Approximate values: calculated results with some random noise added.

This section concerns Te in place of Ge or Si at the interface of Ge on Si0.25Ge0.75(001) (1.59×10¹⁴ per cm²) (remark: the alloy is an ordered stand-in), whose segregation energy (from the interior of Ge) in approximate r2SCAN is -0.02 eV.
Our approximate HSE06 estimate of the segregation energy (from the interior of Si) for Al_Si at the GaP/Si(001) heterointerface (1.69×10¹⁴ cm⁻²) is about -1.14 eV.
Q: What is the approximate r2SCAN segregation energy (from the interior of Ge) for H as an interstitial at the interface of Ge on Si(110) (1.59×10¹⁴ per cm²)? A: about -0.11 eV.
Entry for In₀.₂₅Ga₀.₇₅N on (0001) GaN with S substitution for N at the interface (2.85×10¹⁴ cm⁻²): approximate HSE06 segregation energy (from the interior of In0.25Ga0.75N) = -0.18 eV.
Question: For the Si₀.₅Ge₀.₅/Si(110) interface containing Li interstitials (0.6×10¹⁴ cm⁻²) (remark: the alloy is an ordered stand-in), what is the segregation energy (from the interior of Si0.5Ge0.5) in approximate r2SCAN? Answer: about -0.06 eV.
Density functional theory with approximate r2SCAN puts the segregation energy (from the interior of In0.5Ga0.5P) for N incorporated on As or P sites at the In₀.₅Ga₀.₅P/GaAs(001) heterojunction interface (1.56×10¹⁴ cm⁻²) at about 0.0 eV.
With approximate r2SCAN, the segregation energy (from the interior of Si0.75Ge0.25) for an interfacial S_Ge or S_Si defect in the Si₀.₇₅Ge₀.₂₅/Si(001) heterostructure (0.84×10¹⁴ cm⁻²) (remark: the alloy is an ordered stand-in) is 0.0 eV.
Using approximate HSE06, we find that the segregation energy (from the interior of Si) for substitutional P on Ge or Si sites at the Ge/Si(001) interface (1.69×10¹⁴ cm⁻²) is 0.07 eV.
Estimated segregation energy (from the interior of Si) for Te in place of Ge or Si at the interface of Si0.5Ge0.5 on Si(111) (0.65×10¹⁴ per cm²) (remark: the alloy is an ordered stand-in) (approximate r2SCAN): about 0.03 eV.
Using approximate r2SCAN, we find that the segregation energy (from the interior of Si) for an interfacial Ga_Ge or Ga_Si defect in the Si₀.₇₅Ge₀.₂₅/Si(110) heterostructure (1.19×10¹⁴ cm⁻²) (remark: the alloy is an ordered stand-in) is -0.16 eV.
We consider AlN on (0001) GaN with O substitution for N at the interface (2.85×10¹⁴ cm⁻²), for which the approximate HSE06 segregation energy (from the interior of GaN) is 0.15 eV.
Density functional theory with approximate HSE06 puts the segregation energy (from the interior of Ge) for substitutional B on Ge or Si sites at the Ge/Si₀.₂₅Ge₀.₇₅(001) interface (1.59×10¹⁴ cm⁻²) (remark: the alloy is an ordered stand-in) at about 0.1 eV.
Checked the approximate r2SCAN segregation energy (from the interior of Si0.25Ge0.75) for Ga in place of Ge or Si at the interface of Ge on Si0.25Ge0.75(001) (1.59×10¹⁴ per cm²) (remark: the alloy is an ordered stand-in) and got about -0.07 eV.
For the segregation energy (from the interior of Si) for an interfacial P_Ge or P_Si defect in the Si₀.₅Ge₀.₅/Si(111) heterostructure (1.95×10¹⁴ cm⁻²) (remark: the alloy is an ordered stand-in), the approximate HSE06 value is 0.01 eV.
The approximate r2SCAN value of the segregation energy (from the interior of GaAs) for Mg incorporated on Al or Ga sites at the Al₀.₂₅Ga₀.₇₅As/GaAs(001) heterojunction interface (0.78×10¹⁴ cm⁻²) is about 0.0 eV.
